According to ML-r²SCAN+U, IrO$_6$PtRh (space group P$\bar{3}$1c, no. 163) has a predicted E$_g$ of 0.00 eV.